Output of a DFT surrogate for possibly hypothetical materials

Calculations on U2CI2 (space group P-3m1) with ML-HSE06 yield a predicted band gap of 0.06 eV. Calculations on In2SiSe (space group I-42d) with ML-HSEsol yield a predicted band gap of 1.08 eV. With an ML model of an optimally tuned hybrid with spin-orbit coupling, we obtain for Ba2Ag2US5 (space group P21/c) a predicted band gap of 2.15 eV. Calculations on Cs2NaLiP4O12 (space group C2/c) with ML-DD-r2SCANH with spin-orbit coupling yield a predicted band gap of 9.98 eV.